Estimates from a network trained on simulations for materials that may not exist (not first-principles results)

When copper tantalum vanadium sulfide (Cu₆TaVS₈) in P-4m2, No. 115 is calculated with ML-r2SCAN, the static permittivity is 6.38.
We ran ML-RPBE on the (11-1) face of indium molybdenum oxide (InMoO₄) in P2₁/c, No. 14 and found that its adsorption energy of COOH by RPBE is -0.27 eV.